Learned estimates of DFT results for materials that may not exist (not simulated directly):

Rb2VF6 (I4/mmm)
functional: ML-HSE
estimated band gap: 3.22 eV

Zn4SiN4 (P21/m), (30-1) surface
functional: an ML model of the study of adsorption in HSE06 (starting from r2SCAN+rVV10's structures)
adsorption energy of S by HSE06: -0.74 eV

Na4AgPt6Bi6 (Im-3m)
functional: ML-r2SCAN+rVV10
formation energy: -0.26 eV/atom

bilayer ThTe2Br2
functional: ML-r2SCAN+rVV10
remark: this method failed a lab check
work of separation: 0.229 J/m²

Y5Ti2S12 (C2/m), neutral Ti monovacancy (V_Ti), Ti-rich
functional: ML-r²SCAN
formation energy: 7.03 eV

SrZn3Te4 (I-43m)
functional: ML-r2SCAN+rVV10
formation energy: -0.72 eV/atom

Gd3ONTe2 (Cm), (100) surface, from the bulk band edges
functional: ML-HSE
ionization energy: 5.26 eV

YZr2InS2 (P2)
functional: ML-r2SCAN+rVV10
bulk modulus: 103 GPa

Fm-3m ScSe(100) on F-43m BN(110)
functional: ML-r2SCAN+rVV10
remark: this method failed a lab check
work of separation: 0.73 J/m²

AcZnSnH (P3m1)
functional: ML-r²SCAN
formation energy: -0.66 eV/atom

Nb4InC2Ge (P-6m2), In and Nb on each other's sites, charge: 0
functional: ML-r²SCAN
energy to exchange two nearby atoms: 3.50 eV

Ca3Y10Se2S9 (C2/m)
functional: ML-r²SCAN
formation energy: -2.13 eV/atom

a-Si0.1As0.2Te0.52Se0.18
functional: an ML model of a learned potential
density: 4.82 g/cm³

GdRuC2 (Cmcm), (010) surface
functional: ML-r²SCAN
work function: 2.77 eV

a-In0.66Si0.22Zn0.12O1.55
functional: ML-r2SCAN+rVV10
remark: a learned potential made the glass
formation energy: -2.06 eV/atom

WN(10-10) on top of cubic GeTe(110)
functional: ML-r2SCAN+rVV10
remark: this method failed a lab check
work of separation: 0.51 J/m²